Al0.5625Ga0.4375N/In0.3125Al0.25Ga0.4375N on ZnO(0001) / ML-HSE06 + spin-orbit coupling (remark: this method failed a lab check) / conduction-band offset (In0.3125Al0.25Ga0.4375N minus Al0.5625Ga0.4375N): -1.11 eV
amorphous (ZrO2)0.58(ZnO)0.42 / ML-r2SCAN (remark: a learned potential made the glass) / total dielectric constant (electronic + ionic): 20.7
AlAsNi5(001) [P4/mmm] / ML-r2SCAN+rVV10 / work function: 5.24 eV
In0.8125Al0.1875As0.375P0.625/ZnTe heterostructure (substrate: In0.625Al0.375As(001)) / ML-HSE06 + spin-orbit coupling (remark: this method failed a lab check) / valence-band offset (In0.8125Al0.1875As0.375P0.625 minus ZnTe): -0.36 eV
CuMnNi2 [Pmmn] / ML-r2SCAN / electrical resistivity at 300 K: 6.3 μΩ·cm
As2InS7V [P-1] / ML-HSE06 / ε_inf: 6.38
Al9Si4Tb(110) [I4/mcm] / ML-RPBE / RPBE adsorption energy of CO: -0.64 eV
Fe2GaY6 [Immm] / ML-r2SCAN / plasma frequency: 1.47 eV
Ge2TeSe [Fmmm], (001) surface / ML-r2SCAN+rVV10 / surface energy per unit area: 0.31 J/m2
Ca16Cd15O16Se16Tc [P1] / ML-r2SCAN / compression modulus: 67 GPa
HfMn [Fd-3m] / ML-r2SCAN / estimated Eg: 0.00 eV
amorphous (Al2O3)0.325(MgO)0.371(SrO)0.159(SiO2)0.146 / ML-r2SCAN (remark: a learned potential made the glass) / estimated bandgap with tail states: 3.95 eV
amorphous In6Si25Se55S14 (at.%) / ML-r2SCAN (remark: a learned potential made the glass) / total dielectric constant (electronic + ionic): 6.76
Y in Ni at 450 K / ML-r2SCAN / Gibbs energy of GB segregation: -1.70 eV
Al7Mg4Si [P-3m1] / ML-r2SCAN / plasma frequency: 7.21 eV
Cr(110) on CdF2(111) (fluorite structure) / ML-r2SCAN+rVV10 with HSE06 band edges / n-type barrier height: 0.17 eV